# Predictions of a model fitted to DFT for real and hypothetical materials

We ran ML-r²SCAN+U+rVV10 on Fr3Mn2Cl7 (103) (I4/mmm) and found that its IP is 5.89 eV.